Approximate values from a learned model (not simulated directly).

We ran ML-r2SCAN+rVV10 on orthorhombic BaLaPd$_2$ in No. 59 and found that its total DOS at the Fermi energy calculated with SOC is 0.62 per eV per atom.
When orthorhombic Bi$_2$HfPd$_9$ in No. 65 is calculated with ML-r2SCAN, the product of bulk resistivity and mean free path (ρ$_{0λ}$) along the optimal axis is 16 ×10⁻¹⁶ Ω m².
We ran ML-r2SCAN on orthorhombic Ag$_5$MgSnSrTe$_2$ in No. 71 and found that its elastic stiffness constant C$_{66}$ is 19 GPa.
We ran ML-r2SCAN on monoclinic CaN$_6$Na$_2$ScTi$_2$ in No. 6 and found that its atomic volume is 12 Å^3/atom.
When monoclinic CuNi$_2$PtV in No. 11 is calculated with ML-r2SCAN, the largest intraband plasma frequency is 3.2 eV.
When hexagonal Sm(0001) on a monoclinic Ta$_2$Se$_3$(10$\bar{1}$) substrate is calculated with ML-r2SCAN+rVV10, the shortest interatomic distance across the interface is 2.9 Å.
When orthorhombic CoGa$_3$Ho$_3$NbRh$_4$ in No. 71 is calculated with ML-r2SCAN (remark: 4f moments left out), the degree of spin polarization of the current is 3 %.
When hexagonal Ca$_5$ClO$_{12}$P$_3$ in No. 176 is calculated with ML-r2SCAN, the cohesive energy with SOC is 5.8 eV per atom.
When orthorhombic AuYZn in No. 74 is calculated with ML-r2SCAN, the bulk modulus B is 96 GPa.
When olivine Er$_2$S$_4$Zn is calculated with ML-r2SCAN, the B/G is 2.3.
When triclinic Er$_4$O$_{12}$PdPt$_3$ in No. 1 (at 300 K) is calculated with ML-r2SCAN+U, the C$_V$/V is 2.6 MJ/(m³ K).
We ran ML-r2SCAN on orthorhombic CO$_4$Si$_3$ in No. 63 (at 300 K) and found that its median group velocity of heat-carrying phonons is 4.8 km s⁻¹.